Crystal & Symmetry & System & Theory & Remark & Result \\
\hline
Zr56Si22H22 glass (at.%) & - & - & ML-r2SCAN meta-GGA & a learned potential made the glass & formation energy relative to the pure elements -0.58 eV/atom \\
LaOCl (001)–TiN (001) interface & - & - & ML-r²SCAN+rVV10 with HSE06 band edges & - & Schottky barrier height for electrons 0.58 eV \\
Sr3In2As4 (strontium indium arsenide) & Pnnm & Ag replacing In, in the growth that favours it most & ML-r²SCAN+rVV10 with HSE06 band edges & further charges may be stable & formation energy (E_F = E_g/2) 0.92 eV \\
fluorine in copper at 400 K & - & - & ML-r2SCAN meta-GGA & - & GB segregation free energy -1.01 eV \\
Cu(111) on B-ended TiB2(0001) (aluminium diboride structure) & - & - & ML-r²SCAN+rVV10 & this method failed a lab check & interface separation energy 4.05 J m-2 \\
film of Zr (10-10) [P63/mmc] on Cu3Al (100) [Pmmn] & - & - & ML-r²SCAN+rVV10 & this method failed a lab check & work of separation per unit area 3.49 J m-2 \\
Ga2AlAsSe3 & Cm & - & ML-r²SCAN+rVV10 & - & shear modulus 28.5 GPa \\
intermetallic HoPt2Al & Pnma & - & ML-r2SCAN meta-GGA & - & plasma frequency ω_p 3.49 eV \\
Si0.6875Ge0.25Sn0.0625/Al0.4375Ga0.5625As0.5P0.5 on Si0.375Ge0.625(001) & - & - & ML-HSE06 with spin–orbit coupling & this method failed a lab check & barrier height for holes going from Si0.6875Ge0.25Sn0.0625 to Al0.4375Ga0.5625As0.5P0.5 0.51 eV \\
Ta2O5 & P212121 & Ta vacancy & ML-r²SCAN with HSE06 band edges & further charges may be stable & transition level ε(+1/0) measured from the VBM 1.07 eV \\
BaMg4Zr3Al4Zn4 & P1 & - & ML-r2SCAN meta-GGA & - & estimated energy gap 0.00 eV \\
In0.1875Ga0.8125P/AlAs0.125Sb0.875 on InP(001) & - & - & ML-HSE06 with spin–orbit coupling & this method failed a lab check & barrier height for holes going from In0.1875Ga0.8125P to AlAs0.125Sb0.875 -0.46 eV \\
amorphous As37Ge11Mg7S45 & - & - & an ML model of a learned potential & - & volumetric mass density 3.26 g/cm³ \\
AsTeF & P21/m & As-on-Te antisite & ML-HSE06 hybrid DFT & further charges may be stable & transition level ε(0/-1) measured from the VBM 0.65 eV \\
La12In4Si3Sb & P31m & - & ML-r²SCAN, quasi-harmonic to first order & - & mean linear thermal expansion coefficient at 300 K from r2SCAN 11.0 ppm/°C \\
FeTi2 & I4/mcm & - & ML-DFT (PBEsol) & - & bulk resistivity at room temperature 72 micro-ohm cm \\
AlGa3P3Ir8Au & Cm & - & ML-r2SCAN meta-GGA & - & plasma frequency ω_p 3.39 eV \\
Na4PdSnO6 (sodium palladium tin oxide) & C2 & - & ML-HSE06 hybrid DFT & - & estimated energy gap 3.38 eV \\
Ni3SiO5 & R-3 & - & ML-r²SCAN+U & - & bulk modulus 211 GPa \\
Bi & R-3m & dilute limit of Ge doping & ML-r²SCAN+rVV10 & - & solution energy referenced to the solute's elemental chemical potential 0.67 eV \\
ordered AgIn0.5Al0.5Se2 & I-4 & Cr replacing In & ML-DD-RSH-CAM & further charges may be stable & transition level ε(0/-1) measured from the VBM 1.01 eV \\
Cs2ThNpTe4 (cesium thorium neptunium telluride) & P2/m & - & ML-HSE06 hybrid DFT & - & estimated energy gap 0.00 eV \\
I4/mmm Ca2ZnN2(001) on F-43m ScPdSb(110) & - & - & ML-r²SCAN+rVV10 & this method failed a lab check & work of separation per unit area 1.06 J m-2 \\
Cs2SiN2 & Ibam & (010) surface & ML-r2SCAN meta-GGA & - & surface energy per unit area 0.13 J m-2 \\
Ac3NiAl2O9 (actinium nickel aluminum oxide) & P-3m1 & - & ML-HSE06 hybrid DFT & - & estimated energy gap 0.00 eV \\
Cd2SSe & P-4m2 & Se vacancy, in the growth that favours it most & ML-r²SCAN+rVV10 with HSE06 band edges & further charges may be stable & formation energy (E_F = E_g/2) 1.14 eV \\
YAu3Si2 (yttrium gold silicide) & Pnma & (010) surface plane & ML-r2SCAN meta-GGA & - & surface energy per unit area 0.99 J m-2 \\
CaTe (100) [Fm-3m]/AlO2H (100) [Pnma] & - & - & ML-r²SCAN+rVV10 with HSE06 band edges & - & barrier height for holes going from CaTe to AlO2H 3.85 eV \\
Zn0.5625Cd0.4375Se/In0.125Ga0.875As0.4375Sb0.5625 on InP(001) & - & - & ML-HSE06 with spin–orbit coupling & this method failed a lab check & barrier height for electrons going from Zn0.5625Cd0.4375Se to In0.125Ga0.875As0.4375Sb0.5625 0.17 eV \\
Ca2Ir2Pb & C2/c & neutral Ir vacancy, Ir-rich & ML-r2SCAN meta-GGA & - & energy of formation 1.09 eV \\
FrHSi2O5 & Pnma & (001) surface, from the bulk band edges & ML-HSE06 hybrid DFT & - & valence band maximum below the vacuum level 6.81 eV \\
Sr2Zn2O2SeS & P3m1 & Cl replacing S, in the growth that favours it most & ML-r²SCAN with HSE06 band edges & further charges may be stable & formation energy (E_F = E_g/2) 0.34 eV \\